# Learned estimates of DFT results for known or invented materials (not simulated directly)

Crystal	Space group	Method	T_vis of a 10 nm film [%]
LaY2Co	P4/mmm	ML-r²SCAN	25
Co3 Si2 V3	No. 160	ML-r²SCAN	12